ML-r2SCAN+rVV10 predicts that C10H8Cl2HgN2 (P2_1, No. 4) has a hole density of states mass of 5.6 m_e.

ML-r2SCAN+rVV10 with HSE06 band edges gives P63/mmc Tc(10-10) on P-6m2 GaSe(0001) (remark: this method failed a lab check) a hole barrier of 1.03 eV.

ML-r²SCAN predicts that La2TiAl2Zn2Os2 (P4/mbm, No. 127) has a plasmonic quality −ε1/ε2 at 633 nm of 0.05.

ML-r²SCAN gives Sc2Au3Ga (Pmm2) a wavelength (dip in reflectance) of 478 nm.